Predictions of a model fitted to DFT for real and hypothetical materials (not first-principles results).

[ML-PBE0] Cs2Rb3NaTa2O8 (space group P1, #1): total (electronic + ionic) dielectric constant = 7.9
[ML-PBEsol+U] K5Sr4Ag5F24 (space group C2/m): total (electronic + ionic) dielectric constant = 9.6
[ML-r²SCAN] BaCaBiSbO6 (space group R3): total (electronic + ionic) dielectric constant = 25.7
[ML-r2SCAN and r2SCAN+rVV10] Rb3BiAs6Se12 (space group P-3, #147): total (electronic + ionic) dielectric constant = 12.1